Machine-learning estimates, not calculations

an anti-Ruddlesden-Popper Na4OI2 (001)/scheelite-type CaZnF4 (101) junction was studied in estimated r2SCAN+rVV10, where its work of separation per unit area equals 0.57 J/m2.
Pnma ZrPtGe(100) on I-42m Cu2ZnGeSe4(001) was studied in estimated r2SCAN+rVV10 (remark: this method failed a lab check: work of separation), where its work of separation per unit area equals 2.67 J/m2.
a hexagonal Zr (0001)/tetragonal WB (001) junction was studied in estimated r2SCAN+rVV10, where its work of separation per unit area equals 4.93 J/m2.
a tetragonal BaNb7O9 (001)/cubic AlAs (110) junction was studied in estimated r2SCAN+rVV10 (remark: this method failed a lab check: work of separation), where its work of separation per unit area equals 0.75 J/m2.
Within estimated r2SCAN+rVV10, an orthorhombic InPO4 (010)/wurtz-stannite AgCd2GaS4 (110) junction is found to have a work of separation per unit area of 0.65 J/m2.
a monoclinic NbSe3 (10-1)/TiSi2 (021) [Cmcm] junction was studied in estimated r2SCAN+rVV10, where its work of separation per unit area equals 0.68 J/m2.
Within estimated r2SCAN+rVV10, a cubic SiGe (110)/orthorhombic AlInN2 (100) [wurtzite (11-20)] junction is found to have a work of separation per unit area of 2.18 J/m2.
P-6m2 TaN(10-10) on R32 Ni3S2(10-11) was studied in estimated r2SCAN+rVV10, where its work of separation per unit area equals 1.17 J/m2.